Estimated by a model fitted to DFT

compound, space group, case, theory, result
hexagonal La2O3, P-3m1, Hf on La's site next to Mo on La's site, surrogate HSE06, pair binding energy (positive means attraction) for (Hf_{La}–Mo_{La})^4- from Hf_{La}^1- + Mo_{La}^3- 0.44 eV
C-type yttrium oxide, -, Sc_{Y}-In_{Y} complex, ML-estimated HSE06, pair binding energy (positive means attraction) for neutral defects 0.08 eV
rutile germanium dioxide, -, S_{O}-As_{Ge} complex, ML-estimated HSE06, pair binding energy (positive means attraction) for neutral defects 0.2 eV
IGZO, "P2/m, #10", "Sn_{Ga}-As_{Zn} complex, alloy in an ordered configuration", estimated HSE06, pair binding energy (positive means attraction) for (As_{Zn}–Sn_{Ga})^2+ from As_{Zn}^1+ + Sn_{Ga}^1+ -0.27 eV
c-silicon, -, Si_{i}-Mn_{i} complex, ML-predicted HSE06, pair binding energy (positive means attraction) for neutral defects 2.36 eV
monoclinic hafnium oxide, -, Li_{i}-Re_{Hf} complex, surrogate HSE06, pair binding energy (positive means attraction) for (Re_{Hf}–Li_{i})^1+ from Re_{Hf}^0 + Li_{i}^1+ 0.18 eV
magnesium oxide, "Fm-3m, #225", Mg_{O}-B_{Mg} complex, surrogate HSE06, pair binding energy (positive means attraction) for (B_{Mg}–Mg_{O})^5+ from B_{Mg}^1+ + Mg_{O}^4+ 1.08 eV
monoclinic zirconia, -, F_{O}-Ba_{Zr} complex, surrogate HSE06, pair binding energy (positive means attraction) for Fermi energy at mid-gap 0.9 eV